| Compound | Symmetry | System | Method | Result |
|---|---|---|---|---|
| Li2CaZn2CuSb3 | P6_3mc | at 300 K | ML-r2SCAN | percentage contribution of tunneling to thermal conductivity 8.2 |
| (001) Ta5La2P surface | I4/mcm | - | ML-r2SCAN | scalar surface stress ½ Tr f (positive if tensile) 1.35 N/m |